# A fitted model's guesses for materials that may not exist

## Y2Pt4GaAl3 (P-4m2)
ML-DFT-r2SCAN results
formation energy: -1.17 eV per atom

## Hf3Tl on amorphous SiO2
ML-DFT-r2SCAN results
remark: a learned potential made the glass; this method failed a lab check
effective work function: 3.94 eV

## MgAg4Sb (C2/m)
ML-DFT-r2SCAN results
shear modulus: 19.0 GPa

## single-layer MoS2 on a RuAl(110) electrode
ML-r2SCAN+rVV10 results
unrelaxed work of separation: 1.64 J/m²